# Surrogate-model predictions for known or invented materials (not simulated directly)

Crystal & Functional & Remark & Density (d) [g cm⁻³] \\
\hline
Y$_{52}$Ti$_{48}$ metallic glass & ML-DFT-r2SCAN & a learned potential made the glass & 4.45 \\
amorphous Al52Hf44Ti4 oxide & ML-r2SCAN+rVV10 & a learned potential made the glass & 6.47 \\
a-Si$_{0.72}$Bi$_{0.28}$O$_{1.132}$N$_{0.485}$ & ML-r2SCAN+rVV10 & a learned potential made the glass & 4.42 \\
a-Ga$_{24}$Ge$_{21}$Se$_{33}$S$_{22}$ & ML-r2SCAN+rVV10 & a learned potential made the glass & 4.32 \\
a-Ag$_{24}$Si$_{29}$Se$_{47}$ & ML-r2SCAN+rVV10 & a learned potential made the glass & 4.92 \\
amorphous 62.2SiO$_{2}$·22Y$_{2}$O$_{3}$·15.9ZrO$_{2}$ & ML-r2SCAN+rVV10 & a learned potential made the glass & 3.87 \\
a-Co$_{11}$Ge$_{4}$Sb$_{32}$Te$_{53}$ & ML-r2SCAN+rVV10 & a learned potential made the glass & 5.86 \\
amorphous Mo oxynitride with 62% N & ML-r2SCAN+rVV10 & a learned potential made the glass & 5.97 \\
amorphous 92HfO$_{2}$·8BaO & ML-r2SCAN+rVV10 & a learned potential made the glass & 9.03 \\
a-Hf$_{0.82}$Zr$_{0.1}$Al$_{0.08}$O$_{0.784}$N$_{0.784}$ & ML-r2SCAN+rVV10 & a learned potential made the glass & 9.26 \\
amorphous Zr70Ta22La8 oxide & ML-r2SCAN+rVV10 & a learned potential made the glass & 6.25 \\
amorphous 36.1In$_{2}$O$_{3}$·28.6ZnO·27.2HfO$_{2}$·8.2SnO$_{2}$ & ML-r2SCAN+rVV10 & a learned potential made the glass & 7.25 \\
a-Si$_{0.67}$La$_{0.18}$Al$_{0.15}$O$_{1.159}$N$_{0.451}$ & ML-r2SCAN+rVV10 & a learned potential made the glass & 3.53 \\
amorphous 65.9TiO$_{2}$·13.6Al$_{2}$O$_{3}$·20.5HfO$_{2}$ & ML-r2SCAN+rVV10 & a learned potential made the glass & 4.95 \\
Co$_{90}$Si$_{4}$B$_{6}$ metallic glass & ML-DFT-r2SCAN & a learned potential made the glass & 8.56 \\
amorphous Zr51Y24Ta25 & ML-DFT-r2SCAN & a learned potential made the glass & 7.79 \\
amorphous Ga54Ti40Ge6 oxide & ML-r2SCAN+rVV10 & a learned potential made the glass & 4.56 \\
amorphous Zn55Sn26In19 oxide & ML-r2SCAN+rVV10 & a learned potential made the glass & 6.25 \\
amorphous La89Hf8Nb3 oxide & ML-r2SCAN+rVV10 & a learned potential made the glass & 6.44 \\
amorphous 43.4In$_{2}$O$_{3}$·20.5Ga$_{2}$O$_{3}$·36.1SnO$_{2}$ & ML-r2SCAN+rVV10 & a learned potential made the glass & 6.48 \\
a-In$_{29}$Si$_{19}$Se$_{52}$ & ML-r2SCAN+rVV10 & a learned potential made the glass & 4.68 \\
amorphous Zr65Sn14Si13Hf8 oxide & ML-r2SCAN+rVV10 & a learned potential made the glass & 5.58 \\
amorphous 64.6HfO$_{2}$·26.6La$_{2}$O$_{3}$·8.9ZrO$_{2}$ & ML-r2SCAN+rVV10 & a learned potential made the glass & 7.70 \\
a-Ti$_{48}$Si$_{23}$B$_{29}$ & ML-DFT-r2SCAN & a learned potential made the glass & 4.31 \\